These calculated values have been blurred a little, so none is exact.

For BiOCl on PtSeTe (remark: this method failed a lab check: barrier for holes), we find the approximate r2SCAN+rVV10 with HSE06 band edges hole barrier from the lower sheet into the upper to be about 3.53 eV.
Within the approximate HSE approximation, the migration barrier (within the (0 0 1) plane) for Pt hopping between interstitial positions in 4H-CSi (q = +2) takes the value about 1.82 eV.
Note that the approximate r²SCAN transition level above valence band (+3/0) for the N_O-F_O complex in monoclinic HfO₂ is 0.28 eV.
Our approximate HSE estimate of the transition level below conduction band (+4/+1) for the V_O-N_O complex in baddeleyite (O₂Zr) is 3.7 eV.
What does approximate HSE06+SOC give for the shift of the electron barrier of As for Ge in the film (site 3, with 1 Ti and 3 Si as neighbours) at a contact of amorphous Ti0.50(Si,Ge)0.50 on Si0.5Ge0.5, sample 7? about -0.10 eV.
At the approximate r²SCAN level, the transition level above valence band (-2/-3) for Ga on Si's site next to Mg on Si's site in α-quartz SiO2 (P3221) (remark: Ga_Si–Mg_Si(-3) may not be converged) is 3.71 eV.
When a Pd contact on Si(001) is treated with approximate r2SCAN with HSE06 band edges, the hole barrier is about 0.73 eV.
The approximate r²SCAN data give the segregation energy (from the interior of GaAs) for Te in place of As at the interface of Al0.25Ga0.75As on GaAs(001) (0.78×10¹⁴ per cm²) as 0.1 eV.
Approximate r2SCAN+rVV10 with HSE06 band edges puts the electron barrier from the lower sheet into the upper for a MoTe₂/SnSe van der Waals heterostructure at -0.77 eV.
The approximate r2SCAN with HSE06 band edges prediction for the hole barrier of a WB₂ contact on AlGaN₂(0001̄) (remark: this method failed its lab check) is 3.62 eV.
The binding energy (positive if they attract) (Al_Zr(-1) + N_O(0) → Al_Zr–N_O(-1)) obtained with approximate HSE for the N_O-Al_Zr complex in HfO₄Zr (Pc, #7, an ordered alloy) is about 0.3 eV.
Going by approximate dielectric-dependent hybrid+SOC, the electron barrier from the first layer into the second for LaAlO3/Na0.5Ag0.5TaO3 on LaAlO3(001) (remark: this method failed a lab check: barrier for electrons) should be about -1.5 eV.
As for the Zn_Ga-Sn_In complex in GaInO₄Zn (P2/m, #10, an ordered alloy), the lowest energy found relative to the nearest pair (charge 0, 4.9 Å apart) with approximate r²SCAN comes out at about 0.13 eV.
For a system consisting of the β-(Al₀.₂₅Ga₀.₇₅)₂O₃/β-Al₀.₇₅In₀.₅Ga₀.₇₅O₃ heterojunction on a (001) β-Ga₂O₃ substrate, the approximate dielectric-dependent hybrid+SOC electron barrier from the first layer into the second is -0.34 eV.
With exchange and correlation described by approximate HSE, the segregation energy (from the interior of Ge) for substitutional Tl on Ge or Si sites at the Ge/Si₀.₂₅Ge₀.₇₅(001) interface (1.59×10¹⁴ per cm²) (remark: the alloy is an ordered stand-in) is about 0.10 eV.
Approximate HSE predicts the top of the highest hop in which the guest moves for Si migration by the vacancy mechanism in ZnS (F-43m, zinc-blende, on Zn's site, paired with a vacancy of Zn, charge 0) to be 2.85 eV.
